Properties predicted by machine learning for real and hypothetical materials

ML-DFT-HSE06 run on Hf3V6NiO22 [P21] finished: predicted bandgap energy = 3.80 eV
ML-r2SCAN+rVV10 run on trigonal C6H15SZn [#159] finished: effective mass of a hole (m*h) = 7.5 m₀
ML-r2SCAN with hybrid band edges run on amorphous Ta1O1.82N0.45 on Ge7Sn (remark: a learned potential made the glass; this method failed a lab check) finished: conduction-edge offset (Ta1O1.82N0.45 relative to Ge7Sn) = 1.65 eV
ML-r2SCAN on a learned potential's paths run on orthorhombic KZrHfSe4 [#74], interstitial K diffusion, path: the easiest finished: diffusion energy barrier = 0.26 eV
ML-r2SCAN+rVV10 run on a-(SiO2)0.667(B2O3)0.258(ZnO)0.075 (remark: a learned potential made the glass) finished: elastic modulus (E) = 43.7 GPa
ML-r2SCAN+U+rVV10 run on monoclinic Co(NH3)2Br2 [#12] (remark: without LO-TO splitting) finished: highest-frequency Γ mode without LO–TO splitting = 3592 cm⁻¹
an ML model of the study of adsorption in HSE06 (starting from r2SCAN+rVV10's structures) run on CaNb2O6 [Pbam], (111) surface finished: CO adsorption energy (HSE06) = -0.41 eV
ML-r2SCAN with HSE06's shift run on a-(HfO2)0.674(Al2O3)0.163(SiO2)0.163 (remark: a learned potential made the glass; this method failed a lab check) finished: predicted Eg (Tauc) = 5.74 eV
an ML model of a dielectric-dependent hybrid+SOC run on β-Al1.5Ga0.5O3/β-Al0.75Ga1.25O3 on β-Al1.25In0.25Ga0.5O3(010) (remark: this method failed a lab check) finished: hole barrier from β-Al1.5Ga0.5O3 into β-Al0.75Ga1.25O3 = -0.16 eV
ML-DFT-r2SCAN run on LiAg2SbSeS3 [Pc] (remark: without LO-TO splitting) finished: highest-frequency Γ mode without LO–TO splitting = 388 cm⁻¹
ML-DFT-r2SCAN run on Cu2CaO3 [Pmmn] finished: effective mass of electrons = 3.1 m₀
ML-r2SCAN+rVV10 run on Ca2SnBr6 [P-31m] (remark: without LO-TO splitting) finished: highest-frequency Γ mode without LO–TO splitting = 214 cm⁻¹
ML-DFT-PBEsol run on tetragonal Co6AlGe [#123] finished: resistivity ρ at 300 K = 10.9 μΩ-cm
ML-RPBE run on tetragonal Ti2AlN [#129], (112) slab finished: Ead of H using RPBE = -0.91 eV
ML-r2SCAN+rVV10 run on monoclinic RuZnO3Cl [#14] finished: predicted bandgap energy = 0.74 eV
ML-r2SCAN+U run on triclinic Cs8YPu3S2O18 [#2] finished: predicted bandgap energy = 1.60 eV
ML-DFT-r2SCAN run on monoclinic Hf2ZrScTaC4N [#8] finished: predicted bandgap energy = 0.00 eV
ML-r2SCAN+U on a learned potential's paths run on Cu4Al7GeO16 [P2/m], O migration by the interstitial mechanism, path: the easiest finished: diffusion energy barrier = 0.85 eV
ML-DFT-r2SCAN run on trigonal NaTh2Tl2Ge2N2 [#164], (0001) slab finished: r²SCAN ΔE_ads(H) = 0.08 eV
ML-r2SCAN+rVV10 run on Pt(111) deposited on MoB2(01−12) (rhombohedral MoB2 type) (remark: this method failed a lab check) finished: work of separation W_sep = 4.16 J/m²
ML-r2SCAN with HSE06 band edges run on CaGeP2 [I-42d], P on Ge's site, in the growth that favours it most (remark: further charges may be stable) finished: formation energy with the Fermi level at midgap = 1.03 eV
ML-DFT-r2SCAN run on monoclinic RbBiO2 [#15], (110) slab finished: γ_surf = 0.23 J/m²
ML-r2SCAN+U run on Al2V3Ga4Fe3O18 [I222] finished: shear modulus of elasticity = 87 GPa
ML-r2SCAN with hybrid band edges run on a-Ti0.8Zr0.2O2/InP interface (remark: a learned potential made the glass; this method failed a lab check) finished: conduction-edge offset (Ti0.8Zr0.2O2 relative to InP) = 1.30 eV